{"formula": "CaSn(SO4)2", "sg": "P-3m1, trigonal", "xc": "ML-r2SCAN meta-GGA", "CBM effective mass [m_e]": 1.08}
{"formula": "YTaO4", "sg": "P2/c, monoclinic", "xc": "ML-r2SCAN+U", "CBM effective mass [m_e]": 1.92}
{"formula": "Na2SnO3", "sg": "C2/m, monoclinic", "xc": "ML-r2SCAN meta-GGA", "CBM effective mass [m_e]": 0.36}
{"formula": "Y2Zn12Se2S13", "sg": "P-3", "xc": "ML-r2SCAN+rVV10", "CBM effective mass [m_e]": 0.43}